Note: every value here is a machine-learned estimate of the named method's result; none was calculated or measured. Some random noise has been added.

The value we adopt for the estimated DFT-HSE06 pairing energy (neutral defects, energy released on pairing) of the Hf_i-Ge_Al complex in zinc-blende AlAs (F-43m, No. 216) is 0.3 eV.
For a system consisting of the complex formed by a substitutional Cl impurity at the O site and Ta at an interstitial site in alpha-aluminum oxide (R-3c), the estimated DFT-HSE06 pair binding energy for neutral pair from neutral constituents (> 0 is attractive) is about -0.9 eV.
Going by estimated DFT-HSE06, the E_bind (neutral pair from neutral constituents, positive means attraction) for interstitial Au next to interstitial Fe in rutile GeO2 (P42/mnm) should be 1.4 eV.
The predicted Eb (> 0 is attractive) for neutral defects for Cd on W's site next to interstitial Pd in 2H-WSe2 (P63/mmc), using estimated DFT-HSE06, is 2.0 eV.
In the case of a pair made of an In substitutional on Be and an Au interstitial defect in wurtzite beryllium oxide (P63mc), the association energy (neutral pair from neutral constituents, positive if bound) from estimated DFT-HSE06 is 4.5 eV.
For Co(i)–Ag(B) in cubic BN (F-43m), the estimated DFT-HSE06 binding energy (positive if they attract) (between neutral defects) is about 4.6 eV.
Estimated DFT-HSE06 | an Al interstitial complexed with a Zn interstitial in rutile titanium(IV) oxide (P42/mnm) | pairing energy (energy cost of separating the pair) for neutral defects | -0.6 eV
Estimated binding energy (positive if they attract) (between neutral defects) for Br on N's site next to O on N's site in beta-Si3N4 (P63/m) (estimated DFT-HSE06): about 1.3 eV.
Based on estimated DFT-HSE06, the binding energy (positive if they attract) (between neutral defects) for Te substituting for O adjacent to Cl substituting for O (TeO–ClO) in rutile titania is estimated at -0.51 eV.
Going by estimated DFT-HSE06, the association energy (neutral pair from neutral constituents, energy cost of separating the pair) for La on Si's site next to interstitial S in ZrSiO4 (I41/amd) should be 3.13 eV.
Entry for an interstitial carbon atom adjacent to an interstitial palladium atom in antiferrodistortive strontium titanium trioxide: estimated DFT-HSE06 binding energy (positive if they attract) (between neutral defects) = 3.06 eV.
